Estimated by a model fitted to DFT

alpha-Al2O3 (R-3c), Na on Al's site next to Zn on Al's site by ML-estimated HSE06 (remark: shallow levels aren't counted) -> (-2/-3) triple acceptor level above the valence band 2.41 eV
wurtzite AlN (P63mc), As on N's site next to Sc on Al's site by ML-predicted HSE06 (remark: shallow levels aren't counted) -> (+3/+2) triple donor level above the valence band 0.55 eV
m-hafnium dioxide, defect pair of an yttrium-for-hafnium substitution and an arsenic-for-oxygen substitution (YHf–AsO) by ML-predicted HSE06 (remark: shallow levels aren't counted) -> (+2/+1) double donor level above the valence band 2.34 eV